Machine-learning estimates for materials that may not exist (not first-principles results)

At the ML-r2SCAN+rVV10 level, amorphous Ge31S59Te10 (remark: a learned potential made the glass) shows a density of 3.07 g/cm³.
According to ML-DFT-r2SCAN, diamond(110) with a Nb4N5 overlayer has an interface energy of 4.38 J/m².
According to ML-r2SCAN+rVV10, amorphous Al0.59Zr0.27Zn0.08In0.06O1.595 (remark: a learned potential made the glass) has a formation energy of -3.17 eV/atom.
According to ML-DFT-r2SCAN, Y2MoO6(20-1) in C2/m has a surface energy of 0.75 J/m².
According to ML-r2SCAN with HSE06 band edges, V_Sr in SrLi2SiS4 in I222 (remark: further charges may be stable) has a transition level above valence band (0/-1) of 0.65 eV.
According to an ML model of a dielectric-dependent hybrid with spin–orbit coupling, the Ba0.5Pb0.5Hf0.75Ge0.25O3/KTaxNb1−xO3 (x = 0.75) heterojunction, (001) orientation, at the in-plane lattice constant of BiScO3 (remark: this method failed a lab check) has a hole barrier from the first layer into the second of 0.52 eV.
According to ML-r2SCAN+rVV10, a film of tetragonal ZnGeAs2(101) on monoclinic MoTe2(001) (remark: this method failed a lab check) has a work of separation of 0.31 J/m².
At the ML-r2SCAN with HSE06 band edges level, SiGe(110) with a Mg2Y overlayer (remark: this method failed a lab check) shows an electron barrier of 0.55 eV.